Rough figures, taken from calculations and perturbed at random

With approximate HSE06, we obtain for a defect pair of a Si-on-Hf substitution and a Zr-on-Hf substitution in monoclinic hafnium oxide in No. 14 a (0/-) defect level above the top of the valence band of 4.78 eV. With approximate HSE06, we obtain for Al on Ga's site next to a vacancy of Ga in beta-Ga2O3 in C2/m (remark: the host may rearrange around Al_Ga–v_Ga(-2); Al_Ga–v_Ga can rearrange into a lower defect) a (-/2-) defect level above the top of the valence band of 2.71 eV. Calculations on a defect pair of a vanadium-on-Si substitution and a F interstitial defect in 4H-silicon carbide in No. 186 with approximate HSE06 yield a (0/-) defect level above the top of the valence band of 1.16 eV. With approximate HSE06, we obtain for a defect pair of a Sr-on-Hf substitution and an O vacancy defect in ordered Hf0.5Zr0.5O2 in No. 7 (ordered alloy phase) (remark: the host may rearrange around Sr_Hf–v_O(+2)) a (2+/0) defect level above the top of the valence band of 0.54 eV. Calculations on a defect pair of a C-on-Ga substitution and a Mg-on-Ga substitution in wurtzite gallium nitride in No. 186 with approximate HSE06 yield a (+/0) defect level above the top of the valence band of 1.46 eV.